Estimates, from a fitted model

For each compound: ML-estimated c-axis length [Å]; ML-estimated Debye temperature [K]; ML-estimated total thermal conductivity [W/m·K]; ML-estimated bulk modulus B [gigapascals]
Ce2Cu9O7Zn3 (#174) is 6.50, 300, 1.9, 110
KTe2Yb (#166) is 22.70, 160, 1.4, 33
K3TmC2O7 (P63/mcm) is 12.30, 340, 1.4, 49
Hf0.25Zr0.75O2 (#136) is 6.29, 550, 6.9, 190
B2BeIr5Ti2 (#127) is 2.730, 400, 19, 290
CuLuMgP2 (#164) is 7.21, 350, 3.3, 78
Cr2Cs3KO8 (#164) is 9.14, 220, 1.2, 26
W0.92V0.08 (P6/mmm) is 4.457, 370, 90, 310